According to ML-r²SCAN+rVV10 with HSE06 band edges, Pnma BaSi2O5(100) on R-3m La2GeI2(0001) has a VBO (film − the substrate) of -1.2 eV.